Surrogate-model predictions

[ML-estimated r2SCAN+rVV10] tetragonal Ag₂BaGeS₄(001) grown on orthorhombic Ag₂BaSnS₄(001): ideal work of separation = 0.61 J/m2
[ML-estimated r2SCAN+rVV10] cubic Ni₃Si(110) grown on cubic ZrN(100): ideal work of separation = 3.27 J/m2
[ML-estimated r2SCAN+rVV10] TaN(10-10) (P-6m2) grown on tetragonal PbTiO₃(100) (remark: this method failed a lab check: work of separation): ideal work of separation = 0.64 J/m2
[ML-estimated r2SCAN+rVV10] P-3m1 CaMg2N2(0001) on Fm-3m K2S(111): ideal work of separation = 0.3 J/m2